{"formula": "V3Ir2Pt3", "sg": "Pmmm", "xc": "ML-r²SCAN", "R(450 nm) [%]": 64.9}